Estimates only: a machine-learned model predicted what each named method would give, and no value below is a calculation or measurement. Some random noise has been added.

Next is interstitial Na at the interface of Si(111) with an overlayer of TiPt3 (remark: an idealized interface), where ML-predicted r2SCAN puts the minimum segregation energy (interface minus semiconductor interior, at the most favourable site) at about -2.1 eV.
We consider the BeAu (relaxed from COD 1510595)/Si(111) interface with one Hf atom in an interstitial position (remark: an idealized interface), for which the ML-predicted r2SCAN segregation energy (minimum dopant energy over interface sites minus its energy within the semiconductor) is -2.1 eV.
In the ML-predicted r2SCAN description of Rh2Si on Si(111) with substitutional Ga on the Si site at the interface (remark: an idealized interface), the dopant segregation energy (best interface site relative to the semiconductor interior, negative if the interface is preferred) is -1.0 eV.
System: the Sb (arsenic type)/Si(001) interface with an interstitial Al atom (remark: an idealized interface); functional: ML-predicted r2SCAN; segregation energy (best interface site versus semiconductor bulk, negative values favour pile-up): -2.36 eV.
